Rough figures, taken from calculations and perturbed at random.

The approximate DFT-HSE06 result for the E_bind for neutral pair from neutral constituents (> 0 is attractive) of Al on Ga's site next to Zn on Ga's site in InGaZnO4 (P2/m, an ordered alloy) is about 0.01 eV.
Estimated relative energy of the most stable configuration found at 3.9 Å separation (q = +3, closest pair set to zero) for the zirconium-vacancy pair (ZrSc–VO) in C-type scandium(III) oxide (approximate DFT-r2SCAN): -0.34 eV.
Note on vacancy-mediated iron diffusion on the aluminum sublattice in corundum aluminium oxide (charge state -3, unpaired electrons: 5) (remark: 1 of the search's elastic bands or relaxations gave no result, which could hide a lower path): 3D migration energy barrier Em with approximate DFT-r2SCAN is about 3.04 eV.
For N on O's site next to Si on Zn's site in wurtzite ZnO (P63mc), we find the approximate DFT-HSE06 E_bind for Fermi energy at mid-gap (> 0 is attractive) to be 1.82 eV.
Entry for the nitrogen-tantalum pair (NO–TaZr) in monoclinic zirconium oxide (remark: N_O–Ta_Zr(+8) may not be converged): approximate DFT-r2SCAN metastable (+8/+7) CTL above the VBM = -0.40 eV.
